Machine-learning estimates, not calculations

Compound, Symmetry, Case, Functional, Remark, Transition level above valence band (-2/-3) [eV]
rutile SnO2, P42/mnm, B on Sn's site next to Be on Sn's site, estimated hybrid DFT (HSE06), shallow levels aren't counted, 2.21